# Properties predicted by machine learning for real and hypothetical materials (not simulated directly)

ML-r²SCAN gives the (211) C₂CrU surface (space group Pnma) a surface energy γ of 2.19 J/m^2.

ML-r2SCAN+rVV10 predicts that the (010) Ge₂SSe surface (space group Pmc2₁) has a surface energy γ of 0.27 J/m^2.

ML-r²SCAN gives the (110) FeMgTe₂ surface (space group P4̄m2) a surface energy γ of 0.38 J/m^2.

ML-r2SCAN+rVV10 predicts that the (101) AlBa₃N₃ surface (space group P2₁/c) has a surface energy γ of 0.66 J/m^2.